# Output of a DFT surrogate for real and hypothetical materials (not first-principles results)

[ML-r2SCAN+rVV10] body-centered cubic V(110)/hexagonal YSi2(11-20) junction (remark: this method failed a lab check): W_sep = 3.59 J/m^2
[an ML model of a dielectric-dependent hybrid with spin–orbit coupling] BaxSr1−xTiO3 (x = 0.5)/PbHfxGe1−xO3 (x = 0.25) heterostructure (substrate: YInO3(001)) (remark: this method failed a lab check): hole barrier from Ba0.5Sr0.5TiO3 into PbHf0.25Ge0.75O3 = -0.48 eV
[ML-r2SCAN] LaAgTe2 (P-421m, #113): optical dielectric constant = 9.3
[ML-r2SCAN with HSE06 band edges] Na2HfSi2O7 (P-1), Cl on O's site, in the growth that favours it most (remark: further charges may be stable): energy of defect formation with the Fermi level at the gap centre = 1.12 eV